Approximate values from a learned model for materials that may not exist (not first-principles results).

We ran ML-r²SCAN+rVV10 with HSE06 band edges on Pa-3 PdAs2 (100)/Fm-3m MgO (100) (remark: this method failed a lab check) and found that its electron Schottky barrier is 4.92 eV.
When P-6m2 MoC(10-10) on Fm-3m ScN(100) is calculated with ML-r²SCAN+rVV10 with HSE06 band edges (remark: this method failed a lab check), the electron Schottky barrier is 0.23 eV.
We ran ML-r²SCAN+rVV10 with HSE06 band edges on Pa-3 CuS2 (110)/Fm-3m ZrO2 (111) (remark: this method failed a lab check) and found that its electron Schottky barrier is 2.39 eV.
When P4/mmm TiAl (001)/Cmc21 Zn2PN3 (100) is calculated with ML-r²SCAN+rVV10 with HSE06 band edges (remark: this method failed a lab check), the electron Schottky barrier is 1.55 eV.
We ran ML-r²SCAN+rVV10 with HSE06 band edges on Fm-3m TaC (100)/F-43m AlSb (110) (remark: this method failed a lab check) and found that its electron Schottky barrier is 1.13 eV.
When P42/mnm CrO2 (110)/Pmc21 AlGaN2 (100) [wurtzite (11-20)] is calculated with ML-r²SCAN+rVV10 with HSE06 band edges (remark: this method failed a lab check), the electron Schottky barrier is 3.18 eV.
When I41md TaAs (001)/C2/m Y2Si2O7 (010) is calculated with ML-r²SCAN+rVV10 with HSE06 band edges (remark: this method failed a lab check), the electron Schottky barrier is 1.77 eV.
We ran ML-r²SCAN+rVV10 with HSE06 band edges on Fm-3m Th(111) on I-42d CuGaS2(101) (remark: this method failed a lab check) and found that its electron Schottky barrier is 0.76 eV.
When Pm-3n Nb3Ge (110)/I-42m NiSi3P4 (100) is calculated with ML-r²SCAN+rVV10 with HSE06 band edges (remark: this method failed a lab check), the electron Schottky barrier is 0.46 eV.
We ran ML-r²SCAN+rVV10 with HSE06 band edges on Fddd TiSi2(001) on I4/mmm Ba2HfS4(001) (remark: this method failed a lab check) and found that its electron Schottky barrier is -0.63 eV.
When Cmcm Y3Ge4 (001)/Fm-3m CdF2 (110), fit 2 is calculated with ML-r²SCAN+rVV10 with HSE06 band edges (remark: this method failed a lab check), the electron Schottky barrier is 0.00 eV.
When P63/mcm Zr5Si3 (10-10)/Fm-3m PbTe (100) is calculated with ML-r²SCAN+rVV10 with HSE06 band edges (remark: this method failed a lab check), the electron Schottky barrier is -0.10 eV.
When Pm-3m SmRh (110)/Ibam SiSe2 (110) is calculated with ML-r²SCAN+rVV10 with HSE06 band edges (remark: this method failed a lab check; 4f levels left out), the electron Schottky barrier is 0.35 eV.
When Im-3m Ta (111)/P-4m2 Ga2AsP (100) [zincblende (110)] is calculated with ML-r²SCAN+rVV10 with HSE06 band edges (remark: this method failed a lab check), the electron Schottky barrier is 1.03 eV.
We ran ML-r²SCAN+rVV10 with HSE06 band edges on Fm-3m Au (111)/P63/mmc MgMoN2 (10-12) (remark: this method failed a lab check) and found that its electron Schottky barrier is 1.20 eV.
We ran ML-r²SCAN+rVV10 with HSE06 band edges on Pnma IrSi (010)/I-42d ZnGeP2 (110) (remark: this method failed a lab check) and found that its electron Schottky barrier is 1.15 eV.
We ran ML-r²SCAN+rVV10 with HSE06 band edges on Fm-3m Au (100)/P63mc InN (11-20) (remark: this method failed a lab check) and found that its electron Schottky barrier is -0.51 eV.
We ran ML-r²SCAN+rVV10 with HSE06 band edges on Pm-3m RuAl (110)/Ia-3 Gd2O3 (110) (remark: this method failed a lab check; 4f levels left out) and found that its electron Schottky barrier is 2.02 eV.
When Pm-3m YbIn (110)/C2/m As2Te3 (201) is calculated with ML-r²SCAN+rVV10 with HSE06 band edges (remark: this method failed a lab check), the electron Schottky barrier is 0.10 eV.
When P21/c MoO2 (010)/P3121 GaAsO4 (0001) is calculated with ML-r²SCAN+rVV10 with HSE06 band edges (remark: this method failed a lab check), the electron Schottky barrier is 1.65 eV.
When P63/mmc Cr2AlC (0001)/Fm-3m BaS (100) is calculated with ML-r²SCAN+rVV10 with HSE06 band edges (remark: this method failed a lab check), the electron Schottky barrier is 0.16 eV.
We ran ML-r²SCAN+rVV10 with HSE06 band edges on Ccce AuSn4 (010)/Cmc21 K2S3 (010) (remark: this method failed a lab check) and found that its electron Schottky barrier is 0.92 eV.
When Pm-3m ScPt3 (110)/R3c BiAlO3 (11-20) is calculated with ML-r²SCAN+rVV10 with HSE06 band edges (remark: this method failed a lab check), the electron Schottky barrier is 1.28 eV.
When I4/mmm In (110)/Pnma Ca2Si (100) is calculated with ML-r²SCAN+rVV10 with HSE06 band edges (remark: this method failed a lab check), the electron Schottky barrier is 0.35 eV.
When Fm-3m Au(110) on R-3m CuAlO2(01-12) is calculated with ML-r²SCAN+rVV10 with HSE06 band edges (remark: this method failed a lab check), the electron Schottky barrier is 1.84 eV.
We ran ML-r²SCAN+rVV10 with HSE06 band edges on Pmmn Cu3Al (100)/P41212 TeO2 (100) (remark: this method failed a lab check) and found that its electron Schottky barrier is 1.73 eV.
We ran ML-r²SCAN+rVV10 with HSE06 band edges on I4/mcm Mo2B (101)/Cmce BaSiN2 (010) (remark: this method failed a lab check) and found that its electron Schottky barrier is 2.12 eV.
We ran ML-r²SCAN+rVV10 with HSE06 band edges on Pm-3m HoMg(110) on Pnma MoO3(100) (remark: this method failed a lab check; 4f levels left out) and found that its electron Schottky barrier is 0.16 eV.
We ran ML-r²SCAN+rVV10 with HSE06 band edges on Pm-3m AuZn (100)/Pnma SnSe (100) (remark: this method failed a lab check) and found that its electron Schottky barrier is 0.25 eV.
We ran ML-r²SCAN+rVV10 with HSE06 band edges on P4/mmm FePt (100)/P41212 TeO2 (100) (remark: this method failed a lab check) and found that its electron Schottky barrier is 1.90 eV.
We ran ML-r²SCAN+rVV10 with HSE06 band edges on I4/mmm TiAl3 (001)/Fd-3m Ge (100), fit 3 (remark: this method failed a lab check) and found that its electron Schottky barrier is 0.62 eV.
We ran ML-r²SCAN+rVV10 with HSE06 band edges on Pm-3m YAg (100)/R3m InSe (0001) (remark: this method failed a lab check) and found that its electron Schottky barrier is 0.78 eV.